Properties predicted by machine learning for real and hypothetical materials (not simulated directly):

Task: estimate the ML-r2SCAN result for YNi₄Sn₁₂ (Im3̄).
Answer: reflectance at 650 nm 66 %

Q: What does ML-r2SCAN give for YAu₃As₂ (C2/m)?
A: The reflectance at 650 nm is 53 %.

Q: What does ML-r2SCAN give for ThRuH2 (R-3m)?
A: The reflectance at 650 nm is 55 %.

Task: estimate the ML-r2SCAN result for Ca9Mg2InGa3 (Cmcm).
Answer: reflectance at 650 nm 63 %

Q: What does ML-r2SCAN give for MoMn₄Pd (F4̄3m)?
A: The reflectance at 650 nm is 61 %.

Q: What does ML-r2SCAN give for La₃Ru₂RhGa₃ (P6̄2m)?
A: The reflectance at 650 nm is 57 %.

Task: estimate the ML-r2SCAN result for Nb10Cr3Mo6Rh5 (C2/m).
Answer: reflectance at 650 nm 65 %

Task: estimate the ML-r2SCAN result for MgRh3Ir2 (P-3m1).
Answer: reflectance at 650 nm 75 %